Rough figures, taken from calculations and perturbed at random.

Applied to a pair made of substitutional N and substitutional S in germanium, approximate HSE06 gives the binding energy (positive if they attract) (between neutral defects) as about 2.5 eV.
For WSeTe on HfSe2 (remark: unreliable, as it has next to no gap; this method failed a lab check: barrier for holes), approximate r²SCAN+rVV10 with HSE06 band edges gives the hole barrier from the lower sheet into the upper as about -1.37 eV.
In the approximate HSE06 with spin–orbit coupling description of wide sample 9 of the Si/amorphous Ti$_{0.50}$Si$_{0.50}$ interface with Ga in place of Si at site 5 of layer 1 (surrounded by 2 Ti and 3 Si), the shift of the electron barrier is 0.01 eV.
Estimated segregation energy from the bulk for S for Si in the film (site 1, with 2 Ti and 4 Si as neighbours) at a contact of amorphous Ti0.50Si0.50 on Si, wide sample 4 (approximate r²SCAN (VASP, unrelaxed)): about -1.73 eV.
The short answer is that the approximate HSE06 binding energy (positive if they attract) (between neutral defects) for a pair made of a substitutional Sc impurity at the Hf site and a substitutional Si impurity at the Hf site in ordered Hf$_{0.5}$Zr$_{0.5}$O$_{2}$ (Pc, ordered arrangement of the alloy atoms) is 0.9 eV.
Our approximate r²SCAN+rVV10 with HSE06 band edges estimate of the valence offset (film less substrate) for a MoSe$_{2}$(0001) (P6$_{3}$/mmc)/CdZnTe$_{2}$(100) (P$\bar{4}$m2) [zincblende (110)] heterostructure is 0.1 eV.
What does approximate r²SCAN+rVV10 with HSE06 band edges give for the valence offset (film less substrate) of a LaAlO$_{3}$(10$\bar{1}$4) (R$\bar{3}$c)/GaP(110) (F$\bar{4}$3m) heterostructure? -4.01 eV.
What does approximate r²SCAN+rVV10 give for the work of separation of P-6m2 TaN(10-11) on Cc Cu2GeSe3(010) (remark: this method failed a lab check: work of separation)? about 3.2 J/m².
The short answer is that the approximate r2SCAN segregation energy per defect for the W Σ5(310) grain boundary with Cl at interstitial site 1 is -3.60 eV.
Approximate r²SCAN+rVV10 with HSE06 band edges puts the conduction offset (film less substrate) for a Ca$_{2}$ZnN$_{2}$(110) (I4/mmm)/BiVO$_{4}$(110) (C2/c) heterostructure at about 0.74 eV.
Evaluating the transition level above valence band (0/-1) for Y on Zr's site in ZrSiO4 (I41/amd) with approximate HSE06 gives 0.49 eV.
What does approximate r²SCAN+rVV10 with HSE06 band edges give for the electron barrier from the lower sheet into the upper of the SnSe$_{2}$/MgAl$_{2}$S$_{4}$ vdW heterojunction? -2.07 eV.
Approximate r2SCAN predicts the segregation energy per defect for the W Σ13(510) GB + P_i (site 3) to be about -2.1 eV.
This section concerns a SrO$_{2}$(001) (I4/mmm)/CdBr$_{2}$(0001) (P6$_{3}$mc) [4H polytype] heterostructure, whose valence offset (film less substrate) in approximate r²SCAN+rVV10 with HSE06 band edges is about 1.4 eV.
The approximate r²SCAN with HSE06 band edges prediction for the hole barrier of Y5Si3 on 4H-SiC(0001) (remark: this method failed its lab check) is 1.7 eV.
For a pair made of a substitutional Ca impurity at the Hf site and a substitutional Sn impurity at the Hf site in monoclinic hafnia (remark: some electrons of Ca_Hf–Sn_Hf(-4) may be the host's own), the metastable transition level below conduction band (-3/-4) expected from approximate HSE06 is about 1.03 eV.
The approximate r2SCAN result for the energy relative to the main interface site (in place of As, in the interior of AlAs) of O substituting for As at the AlAs/GaAs(001) heterointerface (1.56·10¹⁴ at./cm²) (remark: a nearly equal site gives another shift) is about 0.02 eV.
Note that the approximate r²SCAN+rVV10 work of separation for MgGeO$_{3}$(11$\bar{1}$) (C2/c) covered by V(110) (Im$\bar{3}$m) (remark: this method failed a lab check: work of separation) is 3.07 J/m².
